Crystal  Theory  Remark  Conduction-band edge of InAs above that of InP0.625Sb0.375 [eV]
InP0.625Sb0.375/InAs on Al0.5625Ga0.4375Sb(001)  ML-HSE06 + SOC  this method failed a lab check  -0.42